Estimated by a model fitted to DFT

Formula  Symmetry  System  Functional  Remark  Result
wurtzite AlN  -  Br_N-Sn_Al complex  surrogate HSE06  -  energy lowering upon pairing, Br_N(0) + Sn_Al(-1) → Br_N–Sn_Al(-1) 1.11 eV
β-Ga2O3  C2/m  complex of an I atom occupying an O site and an extra, interstitial C atom  ML-predicted HSE06  -  binding energy for I_O(+3) + C_i(+2) → I_O–C_i(+5) -1.48 eV
beta-Si3N4  -  first-neighbour pair formed by the Li_i defect and one As atom in place of a host Si atom  ML-estimated HSE06  -  Fermi-level-dependent binding energy at the valence band's top -0.63 eV
Ru  -  Cr_Ru-V_Ru pair, hcp  ML-predicted r2SCAN  -  energy barrier for diffusion (excluding formation) 2.14 eV
alpha-quartz SiO2  P3221  nearest-neighbor pair of S on the O site and a F atom occupying an O site  ML-HSE06  -  complex binding energy with E_F at the valence band's top -0.52 eV
monoclinic HfO2  -  Na on Hf's site next to Si on Hf's site  surrogate HSE06  -  pair binding energy for a Fermi level at the conduction band's bottom -0.48 eV
rutile SnO2  -  Li_Sn substitutional defect in the first coordination shell of the Zn-on-Sn substitution  surrogate HSE06  shallow levels aren't counted  transition level above valence band (-2/-3) 2.07 eV
zinc-blende GaAs  -  Nb_Ga-V_Ga complex  ML-predicted HSE06  shallow levels aren't counted  location of ε(+1/0) above the valence band edge 0.13 eV
BAs  F-43m  +3 state of La_B bound to a nearest-neighbour B vacancy, zinc-blende  surrogate HSE06  -  diffusion barrier 4.01 eV
wurtzite beryllium oxide  -  vanadium hopping between interstitial positions, charge state 0  ML-r2SCAN  -  migration barrier 1.44 eV
anatase TiO2  I4_1/amd  Cu dopant on a Ti site neighboring interstitial vanadium  surrogate DFT-HSE06  -  binding energy (positive if they attract) (between neutral defects) 6.27 eV
4H-SiC  -  vacancy on the silicon site beside indium in place of one carbon atom  estimated HSE06  -  binding energy (positive if they attract) (In_C(-1) + v_Si(-2) → In_C–v_Si(-3)) 3.07 eV
B1 MgO  -  F_i defect in the first coordination shell of the Na-on-Mg substitution  ML-predicted HSE06  shallow levels aren't counted  0/-1 thermodynamic level (from VBM) 1.23 eV
quartz-type GeO2  -  As substituting for Ge next to a Ga atom occupying a Ge site  ML-predicted HSE06  -  equilibrium binding energy at the conduction band's bottom -0.38 eV
SiGe, ordered as zinc blende (the real alloy is random)  -  B_Si-Be_i complex  estimated HSE06  -  binding energy (positive if they attract) (B_Si(-1) + Be_i(+2) → B_Si–Be_i(+1)) 0.97 eV
bixbyite In2O3  -  substitutional C on the O site next to a single Na interstitial  estimated HSE06  shallow levels aren't counted  transition level above valence band (+7/+5) 1.09 eV